# Learned estimates of DFT results for real and hypothetical materials (not first-principles results)

a-TiO<sub>2</sub>–GeO<sub>2</sub>–In<sub>2</sub>O<sub>3</sub>–ZrO<sub>2</sub> (61.1 mol% TiO<sub>2</sub>, 24.4 mol% GeO<sub>2</sub>, 11.1 mol% In<sub>2</sub>O<sub>3</sub>, 3.3 mol% ZrO<sub>2</sub>) by ML-r2SCAN+rVV10 (remark: a learned potential made the glass) → mass density 4.63 g/cm3
a-Zr<sub>0.61</sub>Si<sub>0.39</sub>O<sub>1.66</sub>N<sub>0.23</sub> by ML-r2SCAN+rVV10 (remark: a learned potential made the glass) → mass density 4.34 g/cm3
amorphous Zr73Si15Y12 oxynitride with 50% N by ML-r2SCAN+rVV10 (remark: a learned potential made the glass) → mass density 5.22 g/cm3
amorphous Zn35Ba34Sn18Pb13 oxide by ML-r2SCAN+rVV10 (remark: a learned potential made the glass) → mass density 6.15 g/cm3
a-Ge<sub>13</sub>Si<sub>73</sub>Sb<sub>2</sub>S<sub>12</sub> (at.%) by ML-r2SCAN+rVV10 (remark: a learned potential made the glass) → mass density 3.32 g/cm3
amorphous Si41As10Se49 by ML-r2SCAN+rVV10 (remark: a learned potential made the glass) → mass density 3.36 g/cm3
amorphous Hf50Ta39La11 oxide by ML-r2SCAN+rVV10 (remark: a learned potential made the glass) → mass density 8.47 g/cm3
amorphous Al96Si4 oxynitride with 34% N by ML-r2SCAN+rVV10 (remark: a learned potential made the glass) → mass density 3.10 g/cm3
a-Si<sub>0.64</sub>Al<sub>0.24</sub>Ca<sub>0.12</sub>O<sub>1.07</sub>N<sub>0.46</sub> by ML-r2SCAN+rVV10 (remark: a learned potential made the glass) → mass density 2.77 g/cm3
amorphous Ag6Se83P11 by ML-r2SCAN+rVV10 (remark: a learned potential made the glass) → mass density 4.42 g/cm3
a-Al<sub>17</sub>Ge<sub>12</sub>As<sub>31</sub>Te<sub>40</sub> (at.%) by ML-r2SCAN+rVV10 (remark: a learned potential made the glass) → mass density 4.96 g/cm3
a-In<sub>8</sub>Ge<sub>5</sub>As<sub>66</sub>Se<sub>21</sub> (at.%) by ML-r2SCAN+rVV10 (remark: a learned potential made the glass) → mass density 4.94 g/cm3
a-SiO<sub>2</sub>–Y<sub>2</sub>O<sub>3</sub>–GeO<sub>2</sub> (71.6 mol% SiO<sub>2</sub>, 13.6 mol% Y<sub>2</sub>O<sub>3</sub>, 14.8 mol% GeO<sub>2</sub>) by ML-r2SCAN+rVV10 (remark: a learned potential made the glass) → mass density 3.23 g/cm3
a-SiO<sub>2</sub>–Bi<sub>2</sub>O<sub>3</sub>–La<sub>2</sub>O<sub>3</sub> (57.1 mol% SiO<sub>2</sub>, 27.9 mol% Bi<sub>2</sub>O<sub>3</sub>, 15 mol% La<sub>2</sub>O<sub>3</sub>) by ML-r2SCAN+rVV10 (remark: a learned potential made the glass) → mass density 5.98 g/cm3
amorphous Ta63Si23Te14 oxide by ML-r2SCAN+rVV10 (remark: a learned potential made the glass) → mass density 6.04 g/cm3
a-Zr<sub>0.73</sub>Y<sub>0.15</sub>Si<sub>0.12</sub>O<sub>1.22</sub>N<sub>0.47</sub> by ML-r2SCAN+rVV10 (remark: a learned potential made the glass) → mass density 5.21 g/cm3